Predictions of a model fitted to DFT.

[ML-DFT-r2SCAN] monoclinic La5Sn3 (C2/m), V_{Sn} (q = 0) defect, Sn-rich regime: defect formation enthalpy ΔHf = 3.0 eV
[ML-DFT-r2SCAN] monoclinic LiPr2NbO6 (P2_1/c), V_{Pr} (q = 0) defect, Pr-rich regime: defect formation enthalpy ΔHf = 12.6 eV